{"formula": "EuGa₄", "sg": "C2/m, no. 12", "xc": "ML-r²SCAN", "rms band velocity at the Fermi level [×10⁵ m/s]": 6.00}
{"formula": "Sc5Se2S6", "sg": "P4332", "xc": "ML-r2SCAN+rVV10", "rms band velocity at the Fermi level [×10⁵ m/s]": 2.45}
{"formula": "NiSc₂N₂", "sg": "I4/mmm, no. 139", "xc": "ML-r²SCAN", "rms band velocity at the Fermi level [×10⁵ m/s]": 3.94}
{"formula": "V₄Cr₃Rh", "sg": "P4/mmm, no. 123", "xc": "ML-r²SCAN", "rms band velocity at the Fermi level [×10⁵ m/s]": 3.88}
{"formula": "Ba₂Pt₄GaAs₃", "sg": "P-4m2, no. 115", "xc": "ML-r²SCAN", "rms band velocity at the Fermi level [×10⁵ m/s]": 4.65}
{"formula": "Ca₉Ta₃Al₁₀Zn₂₄Co₂", "sg": "P2₁/m, no. 11", "xc": "ML-r²SCAN", "rms band velocity at the Fermi level [×10⁵ m/s]": 3.50}
{"formula": "HfIr₅Au₆", "sg": "I422, no. 97", "xc": "ML-r²SCAN", "rms band velocity at the Fermi level [×10⁵ m/s]": 3.40}
{"formula": "Hf8Sc3AlGa16", "sg": "I4/mmm", "xc": "ML-r²SCAN", "rms band velocity at the Fermi level [×10⁵ m/s]": 4.49}
{"formula": "Ba7Ca15Mg7Ag12Pt7", "sg": "P4mm", "xc": "ML-r²SCAN", "rms band velocity at the Fermi level [×10⁵ m/s]": 3.99}
{"formula": "Sr₃IrO", "sg": "Pm-3m, no. 221", "xc": "ML-r2SCAN+rVV10", "rms band velocity at the Fermi level [×10⁵ m/s]": 4.47}
{"formula": "Cr₂Rh₃Pd₄", "sg": "C2/m, no. 12", "xc": "ML-r²SCAN", "rms band velocity at the Fermi level [×10⁵ m/s]": 2.30}
{"formula": "TiNi₄", "sg": "R-3m, no. 166", "xc": "ML-r²SCAN", "rms band velocity at the Fermi level [×10⁵ m/s]": 2.24}
{"formula": "Zr4RhTe3", "sg": "Cmmm", "xc": "ML-r²SCAN", "rms band velocity at the Fermi level [×10⁵ m/s]": 2.99}
{"formula": "ZrVPt2", "sg": "P4/mmm", "xc": "ML-r²SCAN", "rms band velocity at the Fermi level [×10⁵ m/s]": 4.10}
{"formula": "Sc₆NbZn", "sg": "P4/mmm, no. 123", "xc": "ML-r²SCAN", "rms band velocity at the Fermi level [×10⁵ m/s]": 1.93}
{"formula": "Sr₂FePd₃Sn₄", "sg": "I4/mmm, no. 139", "xc": "ML-r²SCAN", "rms band velocity at the Fermi level [×10⁵ m/s]": 4.23}
{"formula": "YSi₂", "sg": "P6₄22, no. 181", "xc": "ML-r²SCAN", "rms band velocity at the Fermi level [×10⁵ m/s]": 5.34}
{"formula": "WFe₁₂Co₃B₈", "sg": "Pmm2, no. 25", "xc": "ML-r²SCAN", "rms band velocity at the Fermi level [×10⁵ m/s]": 2.40}
{"formula": "Ba₃Sr₃Mg₂", "sg": "Immm, no. 71", "xc": "ML-r²SCAN", "rms band velocity at the Fermi level [×10⁵ m/s]": 2.92}
{"formula": "Nb3VB8", "sg": "P6/mmm", "xc": "ML-r²SCAN", "rms band velocity at the Fermi level [×10⁵ m/s]": 6.52}
{"formula": "Ca6ScY5", "sg": "Cmmm", "xc": "ML-r²SCAN", "rms band velocity at the Fermi level [×10⁵ m/s]": 2.15}
{"formula": "Sc16Zn2In2Ga2Ni3", "sg": "P-62m", "xc": "ML-r²SCAN", "rms band velocity at the Fermi level [×10⁵ m/s]": 1.69}
{"formula": "Ga15Fe3CoBi5", "sg": "R-3m", "xc": "ML-r²SCAN", "rms band velocity at the Fermi level [×10⁵ m/s]": 3.90}
{"formula": "Y₆Co₈Si₁₃", "sg": "P-3m1, no. 164", "xc": "ML-r²SCAN", "rms band velocity at the Fermi level [×10⁵ m/s]": 3.03}